Estimated by a model fitted to DFT

We ran surrogate r2SCAN+rVV10 on a rhombohedral diyttrium carbide (10-14)/tetragonal tungsten disilicide (001) junction and found that its work of separation per unit area is 3.24 J m⁻².

We ran surrogate r2SCAN+rVV10 on a fcc platinum(100)/tetragonal TiAlN2(110) [rock salt (100)] junction and found that its work of separation per unit area is 3.29 J m⁻².

When a hexagonal tungsten diboride (0001)/cubic scandium monoselenide (100) junction is calculated with surrogate r2SCAN+rVV10, the work of separation per unit area is 2.47 J m⁻².

We ran surrogate r2SCAN+rVV10 on a cubic sodium bromide (100)/CsCl-type thallium chloride (110) junction and found that its work of separation per unit area is 0.25 J m⁻².

When a trigonal Ti3O(0001)/B2 YAg(110) junction is calculated with surrogate r2SCAN+rVV10, the work of separation per unit area is 2.99 J m⁻².

When a fcc platinum(110)/monoclinic Nb2Se(100) junction is calculated with surrogate r2SCAN+rVV10, the work of separation per unit area is 3.41 J m⁻².

We ran surrogate r2SCAN+rVV10 on Ti(0001) on MgWO4(−111) (wolframite structure) (remark: this method failed a lab check: a work of adhesion's change between two substrates) and found that its interface separation energy is 3.53 J m⁻².

When C2/m Hf2Te(001) on P-3m1 AgScSe2(10-14) is calculated with surrogate r2SCAN+rVV10 (remark: this method failed a lab check: work of separation), the work of separation per unit area is 0.99 J m⁻².

When Pm-3m NdCd(100) on P63/mmc LaSeF(10-10) is calculated with surrogate r2SCAN+rVV10 (remark: this method failed a lab check: work of separation), the work of separation per unit area is 1.29 J m⁻².

We ran surrogate r2SCAN+rVV10 on a hexagonal Zr3Al3C5(0001)/tetragonal Nb5Se4(110) junction and found that its work of separation per unit area is 1.42 J m⁻².

When Pm-3m PrCd(110) on I4/mcm CoSn2(100) is calculated with surrogate r2SCAN+rVV10, the work of separation per unit area is 1.87 J m⁻².

When a cubic Co2MnSi(110)/α-Ta(110) junction is calculated with surrogate r2SCAN+rVV10, the work of separation per unit area is 4.96 J m⁻².

When a trigonal Ti3O(0001)/antifluorite diiridium phosphide (111) junction is calculated with surrogate r2SCAN+rVV10, the work of separation per unit area is 5.27 J m⁻².

When the rhodium(111)–FeB-type hafnium monosilicide (111) interface is calculated with surrogate r2SCAN+rVV10 (remark: this method has passed no lab check, and failed one on pairs that react), the interface separation energy is 4.71 J m⁻².

We ran surrogate r2SCAN+rVV10 on R3m InSe(0001) on P42/mmc PtS(100) and found that its work of separation per unit area is 0.64 J m⁻².

We ran surrogate r2SCAN+rVV10 on an oP10-CrB4(101)/hexagonal gallium nitride (11-20) junction (remark: this method failed a lab check: work of separation) and found that its work of separation per unit area is 3.15 J m⁻².